* orthorhombic Ba$_2$Ga$_2$Si$_3$ (Cmcm, orthorhombic), (112) surface: ML-r2SCAN *H$_2$O adsorption energy ΔE from r2SCAN -0.70 eV
* Sr4CaY4Mg2 (P31m): ML-r2SCAN formation energy 0.05 eV/atom
* a-Co$_{0.52}$Fe$_{0.41}$B$_{0.07}$: ML-r2SCAN (remark: a learned potential made the glass) formation energy per atom 0.06 eV/atom
* cubic titanium(IV) oxide (TiO$_2$) (Fm$\bar{3}$m, cubic), (111) surface: ML-r2SCAN valence band maximum below the vacuum level 7.39 eV
* HfSiO4 (I41/amd), (100) surface, from the bulk band edges: ML-HSE06 valence band maximum below the vacuum level 9.13 eV
* non-crystalline Ta$_{0.7}$Si$_{0.16}$Ge$_{0.14}$O$_{2.35}$: ML-r²SCAN+rVV10 (remark: a learned potential made the glass) E 82 GPa
* orthorhombic SrAcAl$_3$S$_7$ (Cmm2, orthorhombic), neutral sulfur-site vacancy, μ_S at the S-rich limit: ML-r2SCAN formation enthalpy 3.65 eV
* YAsO3 (P21/m): ML-r2SCAN hole effective mass m$_h$* 1.17 m0
* tetragonal ordered Mg$_{0.5}$Zn$_{0.5}$Te (I$\bar{4}$2d, tetragonal), hydrogen interstitial defect: an ML model of the study of a defect (r²SCAN, against HSE06's band edges) (remark: further charges may be stable) defect formation energy (DFE) with E$_F$ at the center of the band gap, under defect-favoring growth conditions 1.90 eV
* I4/mcm CuAl2(110) on Fm-3m CaSe(100): ML-r²SCAN+rVV10 (remark: this method failed a lab check) W$_{sep}$ 0.68 J/m^2
* rhombohedral FeAc$_2$I$_2$ (R$\bar{3}$m, rhombohedral): ML-r²SCAN+rVV10 conduction-band effective mass 1.18 m0
* non-crystalline La$_{0.87}$Hf$_{0.13}$O$_{1.565}$: ML-r²SCAN+rVV10 (remark: a learned potential made the glass) density 6.63 g/cm3